# Approximate values from a learned model for materials that may not exist (not first-principles results)

Q: What does an ML model of a dielectric-dependent hybrid with spin–orbit coupling give for the junction between AgNbO3 and KTaO3 (substrate: BaSnO3(001)) (remark: this method failed a lab check)?
A: The valence-band offset (AgNbO3 minus KTaO3) is 0.60 eV.

Task: estimate the ML model of a dielectric-dependent hybrid with spin–orbit coupling result for the junction between β-LaInO3 and β-In0.5Al0.5GaO3 (substrate: β-Al0.5In0.5GaO3(−201)) (remark: this method failed a lab check).
Answer: valence-band offset (β-LaInO3 minus β-Al0.5In0.5GaO3) 0.19 eV

Q: What does an ML model of a dielectric-dependent hybrid with spin–orbit coupling give for the junction between β-Al1.25In0.25Ga0.5O3 and β-Al0.5In0.25Ga1.25O3 (substrate: β-Ga2O3(010)) (remark: this method failed a lab check)?
A: The valence-band offset (β-Al1.25In0.25Ga0.5O3 minus β-Al0.5In0.25Ga1.25O3) is -0.24 eV.

Task: estimate the ML model of a dielectric-dependent hybrid with spin–orbit coupling result for SrZr0.75Ti0.25O3/PbHfO3 on Ca0.5Pb0.5HfO3(001) (remark: this method failed a lab check).
Answer: valence-band offset (SrZr0.75Ti0.25O3 minus PbHfO3) -1.10 eV

Q: What does an ML model of a dielectric-dependent hybrid with spin–orbit coupling give for the junction between Pb0.5Ca0.5SnO3 and PbSnO3 (substrate: KTa0.25Nb0.75O3(001)) (remark: this method failed a lab check)?
A: The valence-band offset (Ca0.5Pb0.5SnO3 minus PbSnO3) is 0.18 eV.

Task: estimate the ML model of a dielectric-dependent hybrid with spin–orbit coupling result for BaTi0.5Ge0.5O3/KTaO3 on PrScO3(001) (remark: this method failed a lab check).
Answer: valence-band offset (BaTi0.5Ge0.5O3 minus KTaO3) 0.23 eV

Task: estimate the ML model of a dielectric-dependent hybrid with spin–orbit coupling result for KNbO3/BaSn0.25Ge0.75O3 on SrTiO3(001) (remark: this method failed a lab check).
Answer: valence-band offset (KNbO3 minus BaSn0.25Ge0.75O3) -0.23 eV

Task: estimate the ML model of a dielectric-dependent hybrid with spin–orbit coupling result for the junction between LaSc0.25Al0.75O3 and Bi0.5Y0.5ScO3 (substrate: NaTaO3(001)) (remark: this method failed a lab check).
Answer: valence-band offset (LaAl0.75Sc0.25O3 minus Y0.5Bi0.5ScO3) -1.10 eV

Task: estimate the ML model of a dielectric-dependent hybrid with spin–orbit coupling result for the junction between SrTi0.25Sn0.75O3 and CaSnO3 (substrate: CaHfO3(001)) (remark: this method failed a lab check).
Answer: valence-band offset (SrSn0.75Ti0.25O3 minus CaSnO3) 0.33 eV

Task: estimate the ML model of a dielectric-dependent hybrid with spin–orbit coupling result for the junction between β-Al1.25In0.25Ga0.5O3 and β-Ga0.5Al1.5O3 (substrate: β-Ga2O3(−201)) (remark: this method failed a lab check).
Answer: valence-band offset (β-Al1.25In0.25Ga0.5O3 minus β-Al1.5Ga0.5O3) 0.26 eV

Task: estimate the ML model of a dielectric-dependent hybrid with spin–orbit coupling result for the junction between β-AlGa0.5In0.5O3 and β-Ga1.25Al0.75O3 (substrate: β-In0.25Ga1.75O3(001)) (remark: this method failed a lab check).
Answer: valence-band offset (β-AlIn0.5Ga0.5O3 minus β-Al0.75Ga1.25O3) 0.00 eV

Q: What does an ML model of a dielectric-dependent hybrid with spin–orbit coupling give for the junction between BaTi0.25Hf0.75O3 and Ba0.5Pb0.5Sn0.25Ti0.75O3 (substrate: SrZr0.75Ge0.25O3(001)) (remark: this method failed a lab check)?
A: The valence-band offset (BaHf0.75Ti0.25O3 minus Ba0.5Pb0.5Sn0.25Ti0.75O3) is -0.73 eV.

Q: What does an ML model of a dielectric-dependent hybrid with spin–orbit coupling give for the junction between β-Ga1.5Al0.5O3 and β-AlGa0.5In0.5O3 (substrate: β-AlGaO3(010)) (remark: this method failed a lab check)?
A: The valence-band offset (β-Al0.5Ga1.5O3 minus β-AlIn0.5Ga0.5O3) is 0.05 eV.

Q: What does an ML model of a dielectric-dependent hybrid with spin–orbit coupling give for KTa0.75Nb0.25O3/K0.5Na0.5SbO3 on PrYO3(001) (remark: this method failed a lab check)?
A: The valence-band offset (KTa0.75Nb0.25O3 minus K0.5Na0.5SbO3) is 0.31 eV.

Task: estimate the ML model of a dielectric-dependent hybrid with spin–orbit coupling result for the junction between β-AlGaO3 and β-Al0.75In0.5Ga0.75O3 (substrate: β-Ga2O3(−201)) (remark: this method failed a lab check).
Answer: valence-band offset (β-AlGaO3 minus β-Al0.75In0.5Ga0.75O3) -0.48 eV

Task: estimate the ML model of a dielectric-dependent hybrid with spin–orbit coupling result for PbHf0.75Sn0.25O3/SrSnO3 on Ba0.5Pb0.5TiO3(001) (remark: this method failed a lab check).
Answer: valence-band offset (PbHf0.75Sn0.25O3 minus SrSnO3) 1.38 eV

Q: What does an ML model of a dielectric-dependent hybrid with spin–orbit coupling give for the junction between KNb0.5Ta0.5O3 and Sr0.5Ba0.5TiO3 (substrate: KTa0.75Nb0.25O3(001)) (remark: this method failed a lab check)?
A: The valence-band offset (KTa0.5Nb0.5O3 minus Ba0.5Sr0.5TiO3) is -0.30 eV.

Q: What does an ML model of a dielectric-dependent hybrid with spin–orbit coupling give for the junction between Y0.5La0.5InO3 and LaLuO3 (substrate: BaSnO3(001)) (remark: this method failed a lab check)?
A: The valence-band offset (La0.5Y0.5InO3 minus LaLuO3) is -0.23 eV.

Task: estimate the ML model of a dielectric-dependent hybrid with spin–orbit coupling result for the junction between β-Al0.5In0.25Ga1.25O3 and β-Ga0.75Al1.25O3 (substrate: β-Ga2O3(001)) (remark: this method failed a lab check).
Answer: valence-band offset (β-Al0.5In0.25Ga1.25O3 minus β-Al1.25Ga0.75O3) 0.25 eV

Task: estimate the ML model of a dielectric-dependent hybrid with spin–orbit coupling result for the junction between KTaO3 and KNb0.75Ta0.25O3 (substrate: BaSnO3(001)) (remark: this method failed a lab check).
Answer: valence-band offset (KTaO3 minus KTa0.25Nb0.75O3) -0.13 eV

Q: What does an ML model of a dielectric-dependent hybrid with spin–orbit coupling give for the junction between β-Ga1.75In0.25O3 and β-Ga0.5Al1.5O3 (substrate: β-Ga2O3(001)) (remark: this method failed a lab check)?
A: The valence-band offset (β-In0.25Ga1.75O3 minus β-Al1.5Ga0.5O3) is 0.28 eV.

Q: What does an ML model of a dielectric-dependent hybrid with spin–orbit coupling give for LaGa0.25Sc0.75O3/La0.5Y0.5Al0.25Sc0.75O3 on CaTiO3(001) (remark: this method failed a lab check)?
A: The valence-band offset (LaGa0.25Sc0.75O3 minus La0.5Y0.5Al0.25Sc0.75O3) is 0.02 eV.

Q: What does an ML model of a dielectric-dependent hybrid with spin–orbit coupling give for the junction between K0.5Na0.5Nb0.5Sb0.5O3 and AgTaO3 (substrate: Y0.5Bi0.5Al0.5Lu0.5O3(001)) (remark: this method failed a lab check)?
A: The valence-band offset (K0.5Na0.5Nb0.5Sb0.5O3 minus AgTaO3) is -1.11 eV.

Task: estimate the ML model of a dielectric-dependent hybrid with spin–orbit coupling result for the junction between NaSb0.5Ta0.5O3 and KNbO3 (substrate: SrTiO3(001)) (remark: this method failed a lab check).
Answer: valence-band offset (NaTa0.5Sb0.5O3 minus KNbO3) -0.62 eV

Q: What does an ML model of a dielectric-dependent hybrid with spin–orbit coupling give for the junction between SrTi0.75Zr0.25O3 and CaHfO3 (substrate: SrTiO3(001)) (remark: this method failed a lab check)?
A: The valence-band offset (SrZr0.25Ti0.75O3 minus CaHfO3) is 0.40 eV.

Q: What does an ML model of a dielectric-dependent hybrid with spin–orbit coupling give for BaHf0.75Ti0.25O3/BaSnO3 on BaSn0.25Ti0.75O3(001) (remark: this method failed a lab check)?
A: The valence-band offset (BaHf0.75Ti0.25O3 minus BaSnO3) is 0.33 eV.

Task: estimate the ML model of a dielectric-dependent hybrid with spin–orbit coupling result for the junction between AgNb0.75Ta0.25O3 and BiScO3 (substrate: SrZr0.75Sn0.25O3(001)) (remark: this method failed a lab check).
Answer: valence-band offset (AgTa0.25Nb0.75O3 minus BiScO3) 0.07 eV

Q: What does an ML model of a dielectric-dependent hybrid with spin–orbit coupling give for the junction between YScO3 and AgTaO3 (substrate: KSbO3(001)) (remark: this method failed a lab check)?
A: The valence-band offset (YScO3 minus AgTaO3) is -0.64 eV.

Task: estimate the ML model of a dielectric-dependent hybrid with spin–orbit coupling result for the junction between KSb0.75Nb0.25O3 and KTaO3 (substrate: SrZr0.5Ti0.5O3(001)) (remark: this method failed a lab check).
Answer: valence-band offset (KNb0.25Sb0.75O3 minus KTaO3) -0.21 eV

Task: estimate the ML model of a dielectric-dependent hybrid with spin–orbit coupling result for the junction between SrHfO3 and BaSnO3 (substrate: SrZr0.5Ti0.5O3(001)) (remark: this method failed a lab check).
Answer: valence-band offset (SrHfO3 minus BaSnO3) 0.18 eV

Q: What does an ML model of a dielectric-dependent hybrid with spin–orbit coupling give for the junction between β-Al0.25In0.25Ga1.5O3 and β-AlGa0.75In0.25O3 (substrate: β-Al0.25In0.25Ga1.5O3(−201)) (remark: this method failed a lab check)?
A: The valence-band offset (β-Al0.25In0.25Ga1.5O3 minus β-AlIn0.25Ga0.75O3) is 0.17 eV.

Task: estimate the ML model of a dielectric-dependent hybrid with spin–orbit coupling result for the junction between Na0.5K0.5NbO3 and Ca0.5Sr0.5HfO3 (substrate: Sr0.5Pb0.5TiO3(001)) (remark: this method failed a lab check).
Answer: valence-band offset (K0.5Na0.5NbO3 minus Sr0.5Ca0.5HfO3) 0.36 eV